According to ML-r2SCAN+rVV10 with HSE06 band edges, Zn(0001) on NaCl(001) (rock salt structure) has an Ec − EF at the interface of 3.1 eV. According to ML-r2SCAN+rVV10 with HSE06 band edges, SnO2 (100) covered by RuAl (110) has an Ec − EF at the interface of -0.4 eV. At the ML-r2SCAN+rVV10 with HSE06 band edges level, YF3 (010) covered by CuZn (110) shows an Ec − EF at the interface of 3.9 eV. According to ML-r2SCAN+rVV10 with HSE06 band edges, quartz-type SiO2 (0001) covered by Pt (111) has an Ec − EF at the interface of 3.5 eV. At the ML-r2SCAN+rVV10 with HSE06 band edges level, Nb2O5 (110) covered by V (110) shows an Ec − EF at the interface of 0.2 eV. According to ML-r2SCAN+rVV10 with HSE06 band edges, Cu(001) on ZnTiO3(0001) (ilmenite structure) has an Ec − EF at the interface of 1.8 eV. According to ML-r2SCAN+rVV10 with HSE06 band edges, La-ended La2SiO5 (010) covered by Bi (0001) has an Ec − EF at the interface of 2.9 eV. According to ML-r2SCAN+rVV10 with HSE06 band edges, La2SiO5 (−101) covered by Zn (0001) has an Ec − EF at the interface of 2.7 eV. According to ML-r2SCAN+rVV10 with HSE06 band edges, Sr-ended SrHfO3 (010) covered by Pd (111) has an Ec − EF at the interface of 3.2 eV. At the ML-r2SCAN+rVV10 with HSE06 band edges level, Al(001) on BeO(11−20) (wurtzite structure) shows an Ec − EF at the interface of 4.5 eV. According to ML-r2SCAN+rVV10 with HSE06 band edges, ZnO (11−20) covered by RuAl (110) has an Ec − EF at the interface of 0.0 eV. According to ML-r2SCAN+rVV10 with HSE06 band edges, LaInO3 (100) covered by Nb (110) has an Ec − EF at the interface of 0.6 eV.